formula	space group	functional	result
hexagonal YScCo₄Fe₂	No. 187	ML-r²SCAN	optical reflectivity R at 633 nm 59.0 %
hexagonal Pd₃HfPtIn₃	No. 174	ML-r²SCAN	C44 48.9 GPa